Surrogate-model predictions

{"formula": "P6/mmm LaGa2(0001) on Pm-3m YB6(111)", "xc": "surrogate r2SCAN+rVV10", "W_sep [J/m2]": 1.82}
{"formula": "tetragonal MoO2 (100) grown on tetragonal ZrO2 (101)", "xc": "surrogate r2SCAN+rVV10", "remark": "this method failed a lab check: work of separation", "W_sep [J/m2]": 0.89}